Values estimated by a neural network for real and hypothetical materials (not first-principles results).

We ran ML-r2SCAN+rVV10 on monolayer h-BN on Ru(10-10) and found that its unrelaxed work of separation is 0.74 J/m². When monolayer α-In2Se3 (octahedral In down) on Ag(111) is calculated with ML-r2SCAN+rVV10, the unrelaxed work of separation is 0.87 J/m². When 1L-arsenene contacted by cadmium(10-10) is calculated with ML-r2SCAN+rVV10, the unrelaxed work of separation is 0.39 J/m². When monolayer SnO on CuZn(110) is calculated with ML-r2SCAN+rVV10, the unrelaxed work of separation is 0.91 J/m².